Approximate values from a learned model for real and hypothetical materials (not calculations)

When Ti<sub>4</sub>Ca<sub>3</sub>Cs<sub>6</sub>Se<sub>3</sub>O<sub>11</sub> (Cmcm) is calculated with ML-HSE06 hybrid DFT, the estimated band gap with spin-orbit coupling is 3.55 eV.
We ran ML-r2SCAN+rVV10 on Al2TlZn2GaSe8 (R32) and found that its zero point energy is 30.6 meV/atom.
We ran ML-r2SCAN meta-GGA on RaNa<sub>2</sub>F<sub>4</sub> (P2<sub>1</sub>/c) and found that its zero point energy is 35.8 meV/atom.
We ran ML-r2SCAN meta-GGA on Sr2IrCu2Bi (Ibam) and found that its interband ε2 (0.5 eV) is 26.4.